| crystal | theory | unrelaxed work of separation [J/m²] |
|---|---|---|
| monolayer MoSe2 contacted by CoSi2 (110) | ML-r2SCAN+rVV10 | 0.7 |